Ba0.21Sr0.79Pb3 displays an ML-estimated Debye temperature of 100 K. CrGeS3 displays an ML-estimated Debye temperature of 240 K. CaP12C4 displays an ML-estimated Debye temperature of 580 K. LaB1.88Si0.12Pt2Ni displays an ML-estimated Debye temperature of 320 K. GdIr0.32Ru3.68P12 displays an ML-estimated Debye temperature of 700 K. FeNi2Te2 displays an ML-estimated Debye temperature of 190 K. AgMg(WO4)2 displays an ML-estimated Debye temperature of 360 K. Ga2Mo5P displays an ML-estimated Debye temperature of 370 K.